Estimates for ideal, clean interfaces

1. CuAu3(110)/NiAl(110): ML-estimated r²SCAN+rVV10 work per unit area to separate the interface into two free surfaces 3 J m-2